Predictions of a model fitted to DFT for real and hypothetical materials

Compound & Method & n-type barrier height [eV] \\
\hline
Ni(001)–Li$_2$O(110) interface & ML-r²SCAN+rVV10 with HSE06 band edges & 3.47 \\
Rh(111)–BaWO$_4$(001) interface & ML-r²SCAN+rVV10 with HSE06 band edges & 2.36 \\
Ir(111)–YTaO$_4$($\bar{1}$11) interface & ML-r²SCAN+rVV10 with HSE06 band edges & 2.41 \\
Sb(0001)–WO$_3$(001) interface & ML-r²SCAN+rVV10 with HSE06 band edges & 0.36 \\
Zn(0001)–KBr(110) interface & ML-r²SCAN+rVV10 with HSE06 band edges & 2.50 \\
Cu(001) on Li2O(111) (antifluorite structure) & ML-r²SCAN+rVV10 with HSE06 band edges & 4.61 \\
Pb(111)–SrMoO$_4$(112) interface & ML-r²SCAN+rVV10 with HSE06 band edges & 0.96 \\
Cd(0001)–KBr(001) interface & ML-r²SCAN+rVV10 with HSE06 band edges & 2.37 \\
Zr(0001)–LaAlO$_3$(10$\bar{1}$0) interface & ML-r²SCAN+rVV10 with HSE06 band edges & 1.21 \\
Ni(001)–Sc$_2$Si$_2$O$_7$(111) interface & ML-r²SCAN+rVV10 with HSE06 band edges & 2.20 \\
CuPd(110) on LaScO3(001) (orthorhombic perovskite structure) & ML-r²SCAN+rVV10 with HSE06 band edges & 2.93 \\
Pd(001)–ZrSiO$_4$(101) interface & ML-r²SCAN+rVV10 with HSE06 band edges & 3.60 \\